Estimated by a model fitted to DFT

| Formula | Case | Theory | Remark | Transition level above valence band (-1/-2) [eV] |
|---|---|---|---|---|
| diamond-cubic Ge | Al on Ge's site next to In on Ge's site | estimated HSE06 | shallow levels aren't counted | 0.37 |